# Approximate values from a learned model (not calculations)

Compound  Space group  Theory  Calculated density [g/cm^3]
LiPaS3  C2/m  ML-r²SCAN+rVV10  4.7
scandium magnesium carbide Sc3Mg11C12  C2/m, No. 12  ML-r2SCAN  2.6
SbAsS3  P21/c  ML-r²SCAN+D4  3.8
BiSeO4  Cc  ML-r²SCAN+rVV10  7.0
zirconium yttrium boride Zr2YB6  P6/mmm, No. 191  ML-r2SCAN  5.7
BaNdCoSnO6  P-1  ML-r²SCAN+U  7.2
Cu10O5S6W4Yb5  P1, No. 1  ML-r2SCAN  9
Y-Mg-Rh compound YMgRh2  P4/mmm, No. 123  ML-r2SCAN  7.8
SrTe11W8  P3m1, No. 156  ML-r²SCAN+rVV10  9
Rb4CdSeS2  P21/c  ML-HSE06  3.4
KTl2ReCl8  P2/m  ML-r²SCAN+rVV10  4.5
Sn-Fe-Zn compound Sn4FeZn3  P4/mmm, No. 123  ML-r2SCAN  7.2
AmBi16ISb15Te47  Cm, No. 8  ML-r²SCAN+rVV10  6.9
Sr-Ca-Be-Ni compound SrCa2BeNi  P4/mmm, No. 123  ML-r2SCAN  2.7
CoGeNSn  P4/nmm, No. 129  ML-r2SCAN  7.2
lanthanum palladium telluride La2PdTe2  P63mc, No. 186  ML-r²SCAN+rVV10  7.1